Estimates, from a fitted model

Bear in mind that Ca0.03Sr2.97Al2As4 has an ML-estimated band-gap energy of 1.78 electron volts.

The reference value for the ML-estimated band gap of Bi2 Mo2 O9 Pb1 is 2.52 electron volts.

The tabulated ML-estimated atomic volume of hexagonal Br1 K1 O6 P4 [#191] is 17.33 Å³.

The ML-estimated work function of Ce0.95Yb0.05 is of order 1.7 eV.